Machine-learning estimates, not calculations

At the ML-estimated r²SCAN+rVV10 level, trigonal La2O3(0001)/hexagonal Si3N4(0001) shows a work of separation of 3.2 J/m².
According to ML-estimated r²SCAN+rVV10, bct In(001)/L12 ScRh3(110) has a work of separation of 3.37 J/m².
At the ML-estimated r²SCAN+rVV10 level, body-centered cubic Ta(100)/rhombohedral LaAlO3(01-12) (remark: this method failed a lab check: work of separation) shows a work of separation of 1.77 J/m².
At the ML-estimated r²SCAN+rVV10 level, cubic TmAu(100)/cubic BaSnO3(110) (remark: this method failed a lab check: work of separation) shows a work of separation of 3.5 J/m².
At the ML-estimated r²SCAN+rVV10 level, I4/mmm Pt2Si(100) on Ibam Ba2ZnAs2(110) (remark: this method failed a lab check: work of separation) shows a work of separation of 1.5 J/m².
At the ML-estimated r²SCAN+rVV10 level, delafossite PtCoO2(01-12)/monoclinic HfTe3(001) shows a work of separation of 0.89 J/m².
At the ML-estimated r²SCAN+rVV10 level, hexagonal LaCu2(10-10)/body-centered cubic K(111) shows a work of separation of 1.04 J/m².
According to ML-estimated r²SCAN+rVV10, Fm-3m NaCl(110) on P21/c Sr2B2O5(100) has a work of separation of 0.45 J/m².
According to ML-estimated r²SCAN+rVV10, post-perovskite CaPtO3(010)/monoclinic PrCuS2(001) has a work of separation of 2.46 J/m².
According to ML-estimated r²SCAN+rVV10, P63/mmc Ho(0001) on C2/m CoGe(001) has a work of separation of 4.09 J/m².
At the ML-estimated r²SCAN+rVV10 level, cubic BaSnO3(110)/cubic BaTe(100) shows a work of separation of 0.79 J/m².
According to ML-estimated r²SCAN+rVV10, Pm-3m YPd3(110) on Fm-3m Co2MnGa(100) has a work of separation of 3.96 J/m².
At the ML-estimated r²SCAN+rVV10 level, B2 SmRh(100)/tetragonal TaMoN(001) shows a work of separation of 2.76 J/m².
According to ML-estimated r²SCAN+rVV10, body-centered cubic Mo(110)/tetragonal InGaAs2(112) [zincblende (110)] (remark: this method failed a lab check: work of separation) has a work of separation of 2.45 J/m².
At the ML-estimated r²SCAN+rVV10 level, I4/mmm TiGa3(001) on Pm-3m TiRe(111) shows a work of separation of 4.52 J/m².
At the ML-estimated r²SCAN+rVV10 level, I4/mmm TiAl3(101) on Pnma SrV2O6(001) (remark: this method failed a lab check: work of separation) shows a work of separation of 2.03 J/m².
According to ML-estimated r²SCAN+rVV10, cubic TiC(100)/cubic LaPt2(100) has a work of separation of 2.31 J/m².
At the ML-estimated r²SCAN+rVV10 level, hexagonal AlB2(0001)/trigonal ZrTe2(0001) shows a work of separation of 0.43 J/m².
According to ML-estimated r²SCAN+rVV10, P6/mmm SrPd5(10-10) on P-6m2 WC(11-20) has a work of separation of 3.96 J/m².
According to ML-estimated r²SCAN+rVV10, I4/mcm Mo5Si3(101) on P21212 Pd7Se4(010) has a work of separation of 3.53 J/m².
According to ML-estimated r²SCAN+rVV10, Fm-3m NiO(100) on P4/nmm TmOI(001) has a work of separation of 0.42 J/m².
According to ML-estimated r²SCAN+rVV10, cubic YN(100)/orthorhombic OsP2(010) has a work of separation of 1.05 J/m².
According to ML-estimated r²SCAN+rVV10, CuAu-I-type MnPt(110)/monoclinic Pt3Si(10-1) has a work of separation of 3.34 J/m².
At the ML-estimated r²SCAN+rVV10 level, Im-3m Mo(100) on I4/mcm CuAl2(211) shows a work of separation of 4.15 J/m².
At the ML-estimated r²SCAN+rVV10 level, A15 W(110)/monoclinic TaSb2(10-1) shows a work of separation of 2.52 J/m².
According to ML-estimated r²SCAN+rVV10, trigonal Ta2C(0001)/cubic Na2Se(110) (remark: this method failed a lab check: work of separation) has a work of separation of 1.29 J/m².
According to ML-estimated r²SCAN+rVV10, cubic ScPt(111)/TiSi2(021) (Cmcm) has a work of separation of 3.07 J/m².
At the ML-estimated r²SCAN+rVV10 level, cubic PbTe(100)/high-temperature BaGeO3(001) shows a work of separation of 0.59 J/m².
At the ML-estimated r²SCAN+rVV10 level, Fm-3m Co(111) on R-3m BaTiF6(10-10) (remark: this method failed a lab check: work of separation) shows a work of separation of 0.32 J/m².
At the ML-estimated r²SCAN+rVV10 level, orthorhombic LaRh(010)/pyrite CuS2(110) shows a work of separation of 3.52 J/m².
At the ML-estimated r²SCAN+rVV10 level, cubic NiMnSb(100)/face-centered cubic Pt(111) shows a work of separation of 3.8 J/m².
At the ML-estimated r²SCAN+rVV10 level, Mg(0001) on a Hf-terminated HfB2(0001) substrate (remark: this method has passed no lab check, and failed one on pairs that react) shows a work of separation of 2.63 J/m².